ordered Sr0.5Ca0.5MoIrO6 (P-1) by ML-DFT-r2SCAN → static ε_r 18.5
amorphous W66Cu34 oxide by ML-DFT-r2SCAN (remark: a learned potential made the glass) → static dielectric constant 11.1
AgNbO3/KNbO3, strained to KTaO3 (001) by an ML model of a dielectric-dependent hybrid + spin-orbit coupling (remark: this method failed a lab check) → valence band offset ΔE_v (positive if lower in KNbO3) 0.65 eV
LiTl2IrF6 (Cm) by ML-r²SCAN+rVV10 → estimated band gap E_g 2.17 eV